A machine-learned model estimated all of the following values to approximate the stated functional; they are not calculations or measurements. Some random noise has been added.

We consider the interface between Sb(0001) and β-gallia-type Al2O3(100) containing 9.2e14 atoms/cm² of F (remark: this method failed a lab check: a work of adhesion's change between two substrates), for which the surrogate r2SCAN+rVV10 separation energy per unit area (after relaxation, impurity kept on the side that minimizes the energy) is 0.64 J/m2.
The surrogate r2SCAN+rVV10 number for the relaxed work of separation (impurity left on the energetically preferred surface) of a layer of Sn(100) on a substrate of δ-MoN-type MoN(0001) with Cl at an areal density of 12.3 nm^-2 sandwiched between them (remark: this method has passed no lab check, and failed one on pairs that react) is 1.3 J/m².
The surrogate r2SCAN number for the work of separation (relaxed separated slabs minus the joined interface, per unit area, with the impurity on its preferred side) of the Sb(0001)/Hf-ended HfB2(0001) (aluminium diboride structure) boundary decorated with 4.9e14 C atoms per square centimetre (remark: not checked against measurements) is 1.4 J/m².
The surrogate r2SCAN relaxed separation work for the Cu3Au(111)/Al-ended Ti2AlN(0001) (211 MAX structure) interface with 11.1 Ti atoms per square nanometre (remark: not checked against measurements) is 3.4 J/m2.
In surrogate r2SCAN+rVV10, the relaxed separation work associated with the interface between Ru(0001) and β-YF3-type YF3(001) containing Si at a coverage of 1/4 ML (remark: this method failed a lab check: a work of adhesion's change between two substrates) is 0.72 J/m2.
Modelling Mo(110) on LaAlO3(10-10) (rhombohedral perovskite structure) with 8.6e14 atoms/cm² of Cl between them (remark: not checked against measurements) with surrogate r2SCAN, one finds that the relaxed separation work is 0.08 J/m2.
The surrogate r2SCAN prediction for the interfacial work of separation (both surfaces relaxed, impurity retained by the one that binds it more strongly) of Pt(111) on ZnO(11-20) (wurtzite structure) with 1.4e15 H atoms per square centimetre between them (remark: not checked against measurements) is 1.5 J/m².
With the surrogate r2SCAN functional, the relaxed adhesion energy (work per area to split the interface, minimized over which surface keeps the impurity) for Re(0001)/TiO2(101) (rutile structure) with Cr impurities at 3.0e14 cm⁻² between film and substrate (remark: not checked against measurements) works out to 2.0 J/m2.
For reference, the surrogate r2SCAN+rVV10 interfacial work of separation for an overlayer of CuZn(110) on A-type sesquioxide-type La2O3(0001) with 6.4 atoms of Si per square nanometre at the buried interface (remark: this method failed a lab check: a work of adhesion's change between two substrates) is 1.12 J/m².
We consider the interface between W(110) and Ta2B(101) (CuAl2 structure) containing 4.6 atoms/nm² of H (remark: not checked against measurements), for which the surrogate r2SCAN work of separation after relaxation is 3.83 J/m2.
The surrogate r2SCAN+rVV10 result for the relaxed work of separation (impurity left on the energetically preferred surface) of wolframite-type MgWO4(010) covered first with a sheet density of 5.1e14 H atoms per cm² and then with Au(111) (remark: this method failed a lab check: a work of adhesion's change between two substrates) is 0.5 J/m2.
Going by surrogate r2SCAN, the relaxed adhesion energy (work per area to split the interface, minimized over which surface keeps the impurity) for the interface between CuAu(101) and molybdenum disilicide-type WSi2(101) containing 1/3 ML of C (remark: not checked against measurements) should be 1.85 J/m2.
In this work, the relaxed separation work (lower of the values for leaving the impurity on the film or on the substrate) for Tl(0001) deposited over Mg at 1/4 monolayer coverage on Li2SiO3(100) (lithium metasilicate structure) (remark: this method failed a lab check: a work of adhesion's change between two substrates) at the surrogate r2SCAN+rVV10 level is 0.22 J/m2.
Surrogate r2SCAN predicts the relaxed separation energy per unit area for Au(111) bonded to Ti-ended 211 MAX-type Ti2SC(0001) with 14.5 atoms/nm² of O in between (remark: not checked against measurements) to be 0.0 J/m².
